ML estimates for materials that may not exist (not calculations).

GeAs2Se5 [P21] was studied in ML-r²SCAN+rVV10, where its hole eff. mass equals 1.31 m₀.